Estimated by a model fitted to DFT

According to estimated r2SCAN+rVV10, the HfSi(210) [Pnma]/Pd₄Se(001) [P-42₁c] interface has a work of separation of 4.2 J/m². According to estimated r2SCAN+rVV10, Fm-3m Ca(100) on Fddd RuAl2(001) (remark: this method failed a lab check: work of separation) has a work of separation of 2.01 J/m². At the estimated r2SCAN+rVV10 level, the Cr₂AlC(0001) [P6₃/mmc]/Mn₂Au(110) [I4/mmm] interface shows a work of separation of 4.37 J/m². At the estimated r2SCAN+rVV10 level, the NbSe₃(001) [P2₁/m]/Au(100) [Fm-3m] interface shows a work of separation of 1.05 J/m². At the estimated r2SCAN+rVV10 level, P21/c Co2Al9(001) on C2/m BiSe2(10-1) (remark: this method failed a lab check: work of separation) shows a work of separation of 1.76 J/m². At the estimated r2SCAN+rVV10 level, the Sm(0001) [P6₃/mmc]/Ni₃Si(111) [Pm-3m] interface shows a work of separation of 3.38 J/m². According to estimated r2SCAN+rVV10, the ZnAs₂(100) [P2₁/c]/ZnSe(100) [F-43m] interface has a work of separation of 0.64 J/m². According to estimated r2SCAN+rVV10, the Mo₃Si(100) [Pm-3n]/Cs₂O(0001) [R-3m] interface (remark: this method failed a lab check: work of separation) has a work of separation of 0.71 J/m². According to estimated r2SCAN+rVV10, CoAl(110) on C-ended WC(0001) (tungsten carbide structure) (remark: this method has passed no lab check, and failed one on pairs that react) has a work of separation of 5.59 J/m². According to estimated r2SCAN+rVV10, the N-terminated Ti₃AlN(001) (antiperovskite structure)–Ag(111) interface (remark: this method has passed no lab check, and failed one on pairs that react) has a work of separation of 1.96 J/m². At the estimated r2SCAN+rVV10 level, the ZrB₁₂(111) [Fm-3m]/MnTiO₃(0001) [R-3] interface (remark: this method failed a lab check: work of separation) shows a work of separation of 1.8 J/m². According to estimated r2SCAN+rVV10, the Sr₃Sn₂O₇(100) [Cmcm]/Sr₃P₄(110) [Fdd2] interface has a work of separation of 0.81 J/m². At the estimated r2SCAN+rVV10 level, I4/mcm Hf2Ge(101) on I41/amd WB(001) shows a work of separation of 3.63 J/m². At the estimated r2SCAN+rVV10 level, the AgGaTe₂(110) [I-42d]/MgS(100) [Fm-3m] interface shows a work of separation of 0.23 J/m². At the estimated r2SCAN+rVV10 level, the InGaAs₂(100) [P-4m2] [zincblende (110)]/Th₂N₂Te(101) [I4/mmm] interface shows a work of separation of 0.69 J/m². At the estimated r2SCAN+rVV10 level, the Ru(0001) [P6₃/mmc]/RuAs₂(001) [Pnnm] interface (remark: this method failed a lab check: work of separation) shows a work of separation of 3.5 J/m². At the estimated r2SCAN+rVV10 level, the ThRh₃(110) [Pm-3m]/Pd(110) [Fm-3m] interface shows a work of separation of 4.12 J/m². According to estimated r2SCAN+rVV10, Fm-3m ScSe(100) on R-3m NaInSe2(10-14) (remark: this method failed a lab check: work of separation) has a work of separation of 0.76 J/m². At the estimated r2SCAN+rVV10 level, the Zr₃Al₃C₅(0001) [P6₃/mmc]/InF₃(0001) [R-3c] interface (remark: this method failed a lab check: work of separation) shows a work of separation of 2.79 J/m². According to estimated r2SCAN+rVV10, the YSi(111) [Cmcm]/HoRh(110) [Pm-3m] interface has a work of separation of 2.55 J/m². According to estimated r2SCAN+rVV10, the AgAlS₂(101) [I-42d]/ZnSe(100) [F-43m] interface has a work of separation of 0.79 J/m². At the estimated r2SCAN+rVV10 level, Fm-3m LaH2(111) on P3121 BeF2(10-10) (remark: this method failed a lab check: work of separation) shows a work of separation of 0.86 J/m². At the estimated r2SCAN+rVV10 level, the Ni₃Sn₄(20-1) [C2/m]/BaMg₂Sb₂(0001) [P-3m1] interface (remark: this method failed a lab check: work of separation) shows a work of separation of 1.25 J/m². According to estimated r2SCAN+rVV10, R-3c Ga2O3(10-11) on R-3m AgInO2(11-20) has a work of separation of 1.3 J/m². According to estimated r2SCAN+rVV10, the CoPt(101) [P4/mmm]/MnAl(001) [P4/mmm] interface has a work of separation of 4.32 J/m². At the estimated r2SCAN+rVV10 level, the Zr₂Se(010) [Pnnm]/Ti₈C₅(0001) [R-3m] interface shows a work of separation of 4.04 J/m². At the estimated r2SCAN+rVV10 level, P213 PdGa(100) on R-3c LaAlO3(01-12) (remark: this method failed a lab check: work of separation) shows a work of separation of 1 J/m². According to estimated r2SCAN+rVV10, the W(110) [Im-3m]/MoSi₂(001) [I4/mmm] interface has a work of separation of 4.74 J/m². At the estimated r2SCAN+rVV10 level, P6/mmm CoSn(0001) on P63/mmc Ti(0001) shows a work of separation of 5.11 J/m². At the estimated r2SCAN+rVV10 level, I41md NbP(001) on Pm-3m TlCl(100) (remark: this method failed a lab check: work of separation) shows a work of separation of 1.16 J/m². At the estimated r2SCAN+rVV10 level, the Ti₂O(10-10) [P-3m1]/Ra(100) [Im-3m] interface shows a work of separation of 1.41 J/m².